Estimates, from a fitted model

# ML-estimated energy of formation [eV/atom]; ML-estimated melting point [kelvin]; ML-estimated bulk modulus [GPa]
platinum diiodide is -0.16, 798, 21.7
F6Ag2Ni is -1.47, 652, 37.0
Cs4ReNO4 is -1.56, 959, 22.8
Rb3Cu8O6 (rubidium copper oxide) is -0.89, 1043, 25.3
TlSi2Cl9 is -1.42, 344, 10.3
Rb2NaLuF6 (rubidium sodium lutetium fluoride) is -3.60, 1282, 40.6
MnH2 is -0.12, 1032, 73
Ru2C3 is 0.18, 1896, 307